MgSiAs$_{2}$P (Cm, No. 8) / ML-DFT (r2SCAN) / ε$_{∞}$ (r2SCAN) 9.4